Machine-learning estimates, not calculations

Q: What does ML-HSE06 give for chlorine in place of one carbon atom paired with scandium substituting for silicon in 4H-SiC in P63mc (remark: shallow levels aren't counted)?
A: The (+1/0) level measured from the valence band maximum is 2.6 eV.

Task: estimate the ML-estimated r2SCAN result for Cd migration by the interstitial mechanism in HfO2 in Pca21 (polar orthorhombic, charge +2).
Answer: migration energy 1.63 eV